Learned estimates of DFT results

| crystal | space group | system | theory | remark | result |
|---|---|---|---|---|---|
| glassy SiTaTiON (23 at.% Si, 5.7 at.% Ta, 4.7 at.% Ti, 60.6 at.% O and 6 at.% N) | - | - | an ML model of a learned potential | - | mass density 3.3 g cm⁻³ |
| Ba3Hf on an a-HfSiO4 substrate | - | - | ML-r2SCAN meta-GGA | a learned potential made the glass | unrelaxed Wad 2.6 J/m² |
| film of TaB2 on 6H-SiC(0001) | - | - | ML-r2SCAN with HSE06 band edges | this method failed a lab check | Schottky barrier to the conduction band 0.1 eV |
| Ti2Ni9Ga | P4/mmm | (111) surface | ML-r2SCAN meta-GGA | - | surface energy γ 2.5 J/m² |
| Pt(001)/berlinite-type AlPO4(10−12) interface | - | - | ML-r2SCAN+rVV10 with HSE06 band edges | - | Schottky barrier to the conduction band 3.7 eV |
| amorphous SiO2/HfO2 gate stack with 75% Ag–25% Ce oxide dipole layer | - | - | ML-r2SCAN meta-GGA | a learned potential made the glass; this method failed a lab check; the HfO2 is largely crystalline | Vth change -0.78 V |
| a-Pr2O3–GaN interface | - | - | ML-r2SCAN with hybrid band edges | a learned potential made the glass; this method failed a lab check; 4f levels left out | electron injection barrier 1.4 eV |
| cubic manganese(III) fluoride | Fm-3m | - | ML-r2SCAN meta-GGA | - | hole mass 1.3 mₑ |